These calculated values have been blurred a little, so none is exact.

Note on the junction between Al<sub>x</sub>Ga<sub>1−x</sub>N (x = 0.75) and Al<sub>x</sub>Ga<sub>1−x</sub>N (x = 0.625) (substrate: AlN(0001)): CBO (Al<sub>0.625</sub>Ga<sub>0.375</sub>N relative to Al<sub>0.75</sub>Ga<sub>0.25</sub>N) with approximate HSE06 + spin-orbit coupling is about -0.1 eV.
The value we adopt for the approximate HSE06 + spin-orbit coupling CBO (Si<sub>0.5625</sub>Ge<sub>0.4375</sub> relative to Si<sub>0.90625</sub>Ge<sub>0.09375</sub>) of the junction between Si<sub>1−x</sub>Ge<sub>x</sub> (x = 0.09375) and Si<sub>1−x</sub>Ge<sub>x</sub> (x = 0.4375) (substrate: Si(001)) is 0.04 eV.
In the approximate HSE06 + spin-orbit coupling description of the junction between Zn<sub>0.875</sub>Cd<sub>0.125</sub>S<sub>0.375</sub>Se<sub>0.625</sub> and MgS (substrate: ZnSe(001)), the CBO (MgS relative to Zn<sub>0.875</sub>Cd<sub>0.125</sub>S<sub>0.375</sub>Se<sub>0.625</sub>) is 0.8 eV.
When β-Al0.25Ga1.75O3/β-Al1.25Ga0.75O3 on β-Al0.5Ga1.5O3(001) is treated with approximate dielectric-dependent hybrid + spin-orbit coupling, the CBO (β-Al<sub>1.25</sub>Ga<sub>0.75</sub>O<sub>3</sub> relative to β-Al<sub>0.25</sub>Ga<sub>1.75</sub>O<sub>3</sub>) is about 0.7 eV.
Q: What is the approximate dielectric-dependent hybrid + spin-orbit coupling CBO (Y<sub>0.5</sub>Bi<sub>0.5</sub>InO<sub>3</sub> relative to LaScO<sub>3</sub>) for the junction between LaScO<sub>3</sub> and Y<sub>x</sub>Bi<sub>1−x</sub>InO<sub>3</sub> (x = 0.5) (substrate: LaInO<sub>3</sub>(001)) (remark: this method failed a lab check: barrier for electrons)? A: about -1.49 eV.
For reference, the approximate HSE06 + spin-orbit coupling CBO (InAs<sub>0.6875</sub>Sb<sub>0.3125</sub> relative to Al<sub>0.8125</sub>Ga<sub>0.1875</sub>Sb) for Al0.8125Ga0.1875Sb/InAs0.6875Sb0.3125 on InAs0.6875Sb0.3125(001) (remark: a layer has next to no gap) is about -1.0 eV.
Result for the junction between Zn<sub>x</sub>Mg<sub>1−x</sub>S (x = 0.0625) and ZnSe (substrate: ZnSe(001)), approximate HSE06 + spin-orbit coupling level, CBO (ZnSe relative to Zn<sub>0.0625</sub>Mg<sub>0.9375</sub>S): about -0.38 eV.
